Machine-learning estimates, not calculations

[ML-hybrid DFT (HSE06)] 3C-SiC in F-43m, Te_{C}–Ni_{i} center (remark: shallow levels aren't counted): (2+/+) CTL above the VBM = 2.19 eV
[surrogate hybrid DFT (HSE06)] 2H-WSe2, F_{Se}–W_{Se} center (remark: shallow levels aren't counted): (+/0) CTL above the VBM = 0.79 eV